Estimates, from a fitted model

compound | ML-estimated fundamental gap [electron volts]
Hf$_2$Na$_6$O$_7$ = 4.82
Ca$_2$Ni$_3$O$_{24}$Sr$_6$Te$_5$ = 3.63
LiSbS$_{0.05}$Te$_{1.95}$ (Fm-3m) = 0.26
ClHg$_3$PSe$_4$ = 2.29
SrTe$_{0.02}$W$_{0.98}$O$_4$ = 4.82
CsIn$_7$P$_2$V = 0.38
CaCrFeO$_{10}$W$_2$ = 1.89
Y$_{3.7}$Nd$_{0.3}$GaSbS$_9$ (Aea2) = 2.19